Machine-learning estimates, not calculations

{"compound": "α-Al2O3", "system": "vanadium interstitial adjacent to a Cl atom occupying an O lattice site", "method": "ML-HSE06", "E_bind (EF at midgap, positive = bound) [eV]": -0.36}
{"compound": "monoclinic Ga2O3", "system": "Zn–Ga defect pair (Zn_Ga–Ga_O)", "method": "ML-predicted HSE06", "E_bind ((Ga_O-Zn_Ga)^{4+} from Ga_O^{5+} + Zn_Ga^{-}, positive = bound) [eV]": 3.43}
{"compound": "HfSiO4", "space_group": "#141", "system": "Fe hopping between interstitial positions, zircon-type, 2+ charge state", "method": "estimated HSE06", "migration barrier [eV]": 0.52}
{"compound": "diamond-cubic Ge", "system": "Zr–Se defect pair (Zr_Ge–Se_Ge)", "method": "ML-predicted HSE06", "E_bind (neutral defects, positive = bound) [eV]": 0.62}
{"compound": "GeO2", "space_group": "P42/mnm", "system": "Co migration by the interstitial mechanism, rutile, charge +3", "method": "ML-predicted HSE06", "migration barrier [eV]": 2.07}
{"compound": "α-quartz SiO2", "space_group": "#154", "system": "vanadium interstitial adjacent to the Li interstitial", "method": "ML-estimated HSE06", "E_bind (neutral defects, positive = bound) [eV]": 2.73}
{"compound": "TiSi2", "space_group": "#70", "system": "diffusion of the Au_Si-V_Si complex, C54", "method": "surrogate r2SCAN", "migration barrier [eV]": 1.33}
{"compound": "β-Si3N4", "space_group": "P63/m", "system": "Ba on Si's site next to a vacancy of Si", "method": "estimated HSE06", "remark": "shallow levels aren't counted", "trap level Et − Ev (0/-) [eV]": 1.58}
{"compound": "w-AlN", "system": "Si–P defect pair (Si_Al–P_Al)", "method": "ML-HSE06", "E_bind (EF at the VBM, positive = bound) [eV]": -1.13}
{"compound": "4H-SiC", "system": "Si-site O next to C-site Mn", "method": "ML-HSE06", "E_bind (EF at the VBM, positive = bound) [eV]": 0.87}
{"compound": "tetragonal SrTiO3", "space_group": "#140", "system": "Mn–C defect pair (Mn_Sr–C_O)", "method": "ML-HSE06", "E_bind ((C_O-Mn_Sr)^{-} from C_O^{-} + Mn_Sr^{0}, positive = bound) [eV]": 0.9}
{"compound": "wurtzite GaN", "space_group": "P63mc", "system": "Lu on Ga's site next to interstitial F", "method": "surrogate HSE06", "remark": "shallow levels aren't counted", "trap level Et − Ev (0/-) [eV]": 0.64}
{"compound": "GaP", "space_group": "#216", "system": "Sb hopping between interstitial positions, zinc-blende, 2+ charge state", "method": "estimated r2SCAN", "migration barrier [eV]": 1.18}
{"compound": "zincblende ZnSe", "space_group": "#216", "system": "N–Fe defect pair (N_Se–Fe_Zn)", "method": "estimated HSE06", "E_bind ((Fe_Zn-N_Se)^{0} from Fe_Zn^{+} + N_Se^{-}, positive = bound) [eV]": 0.74}
{"compound": "rhombohedral LaAlO3", "system": "Ni–Ta defect pair (Ni_i–Ta_La)", "method": "ML-HSE06", "remark": "shallow levels aren't counted", "trap level Et − Ev (4+/3+) [eV]": 2.04}
{"compound": "tungstenite (WS2)", "space_group": "#194", "system": "Ga–As defect pair (Ga_W–As_W)", "method": "surrogate HSE06", "E_bind (EF at the VBM, positive = bound) [eV]": 0.22}
{"compound": "ferroelectric orthorhombic HfO2", "system": "H–Cu defect pair (H_i–Cu_i)", "method": "ML-estimated HSE06", "remark": "shallow levels aren't counted", "trap depth Ec − Et (0/2-) [eV]": 1.01}
{"compound": "monoclinic ZrO2", "system": "Fe–vacancy defect pair (Fe_i–V_O)", "method": "ML-HSE06", "E_bind ((V_O-Fe_i)^{+} from V_O^{+} + Fe_i^{0}, positive = bound) [eV]": 0.92}
{"compound": "zircon-type ZrSiO4", "system": "Y–In defect pair (Y_Zr–In_Si)", "method": "ML-predicted HSE06", "remark": "shallow levels aren't counted", "trap level Et − Ev (-/2-) [eV]": 1.11}
{"compound": "rutile TiO2", "space_group": "P42/mnm", "system": "Cl on O's site next to a vacancy of O", "method": "estimated HSE06", "remark": "shallow levels aren't counted", "trap level Et − Ev (5+/3+) [eV]": 0.41}
{"compound": "zincblende Si0.5Ge0.5", "space_group": "#216", "system": "Mn–O defect pair (Mn_i–O_Ge), an ordered alloy", "method": "ML-predicted HSE06", "E_bind (neutral defects, positive = bound) [eV]": 1.98}
{"compound": "BN", "space_group": "P63/mmc", "system": "La migration by the interstitial mechanism, hexagonal, charge +3", "method": "ML-estimated r2SCAN", "migration barrier [eV]": 0.96}
{"compound": "SnO", "space_group": "P4/nmm", "system": "Mo migration by the interstitial mechanism, tetragonal, charge +2", "method": "surrogate HSE06", "migration barrier [eV]": 1.07}
{"compound": "Si", "space_group": "Fd-3m", "system": "Mg migration by the vacancy mechanism, diamond-cubic, on Si's site, paired with a vacancy of Si, charge 0", "method": "ML-r2SCAN", "migration barrier [eV]": 1.99}
{"compound": "ordered Hf0.5Zr0.5O2", "space_group": "#7", "system": "H–Sr defect pair (H_i–Sr_Zr), an ordered alloy", "method": "ML-estimated HSE06", "remark": "shallow levels aren't counted", "trap depth Ec − Et (2+/+) [eV]": 5.04}
{"compound": "bixbyite In2O3", "space_group": "Ia-3", "system": "F on O's site next to La on In's site", "method": "ML-HSE06", "E_bind ((F_O-La_In)^{+} from F_O^{+} + La_In^{0}, positive = bound) [eV]": 0.16}
{"compound": "cubic diamond (C)", "system": "F–Sb defect pair (F_i–Sb_C)", "method": "surrogate HSE06", "E_bind (EF at midgap, positive = bound) [eV]": 1.12}
{"compound": "wurtzite BeO", "system": "Ge–Ge defect pair (Ge_Be–Ge_Be)", "method": "ML-estimated HSE06", "remark": "shallow levels aren't counted", "trap level Et − Ev (0/2-) [eV]": 7.76}
{"compound": "rutile SnO2", "system": "P–Al defect pair (P_Sn–Al_Sn)", "method": "ML-estimated HSE06", "E_bind (neutral defects, positive = bound) [eV]": 2.64}
{"compound": "2H-MoS2", "space_group": "#194", "system": "Na–F defect pair (Na_i–F_i)", "method": "estimated HSE06", "E_bind ((F_i-Na_i)^{0} from F_i^{-} + Na_i^{+}, positive = bound) [eV]": 0.57}
{"compound": "cubic InP", "space_group": "#216", "system": "Li–Sb defect pair (Li_i–Sb_In)", "method": "ML-estimated HSE06", "E_bind ((Sb_In-Li_i)^{2+} from Sb_In^{+} + Li_i^{+}, positive = bound) [eV]": -0.31}
{"compound": "zincblende GaSb", "system": "In–Al defect pair (In_Ga–Al_Ga)", "method": "ML-predicted HSE06", "E_bind ((Al_Ga-In_Ga)^{0} from Al_Ga^{0} + In_Ga^{0}, positive = bound) [eV]": -0.01}